Estimates, from a fitted model

In the case of BeAlGeO5H, the room-temperature ML-estimated refractive index is 1.72.